Calculated results with some random noise added

silicon, Bi on Si's site next to Sb on Si's site
functional: approximate HSE06
complex binding energy for total charge +2: -0.43 eV

4H-SiC (P63mc), substitutional P on the Si sublattice beside P on the Si site
functional: approximate HSE06
binding energy (Fermi level at the conduction band's bottom): -0.08 eV

bixbyite In2O3, complex of substitutional Mg on the In sublattice and substitutional N on the O sublattice
functional: approximate HSE06
neutral binding energy: 1.06 eV

monoclinic HfO2 (P21/c), N_O-Nb_Hf complex
functional: approximate HSE06
binding energy associated with N_O(+4) + Nb_Hf(+1) → N_O–Nb_Hf(+5): -0.68 eV

alpha-Al2O3, Ge_Al-Ge_Al complex
functional: approximate HSE06
fixed-charge binding energy for Ge_Al(-1) + Ge_Al(+1) → Ge_Al–Ge_Al(0): 1.02 eV

wurtzite ZnO, first-neighbour pair formed by the Zn vacancy and Ga at a site normally held by Zn
functional: approximate HSE06
charge-neutral pair binding energy: 2.45 eV

bulk 2H-MoS2, single Se atom replacing S paired with a single S vacancy at nearest-neighbour distance
functional: approximate HSE06
neutral-state association energy: 0.43 eV

monoclinic ZrO2, vacancy on the oxygen site beside gallium substituting for zirconium
functional: approximate HSE06
reaction energy gain for Ga_Zr(-1) + v_O(+2) → Ga_Zr–v_O(+1): 0.73 eV